compound & theory & remark & estimated Tauc gap energy E$_{T}$ [eV] \\
\hline
a-Si$_{39.6}$Sr$_{2.5}$O$_{9.8}$N$_{48}$ & ML-r2SCAN with HSE06's shift & a learned potential made the glass; this method failed a lab check & 4.6 \\
a-Te$_{19.8}$Ta$_{11.6}$O$_{68.6}$ & ML-r2SCAN with HSE06's shift & a learned potential made the glass; this method failed a lab check & 3.8 \\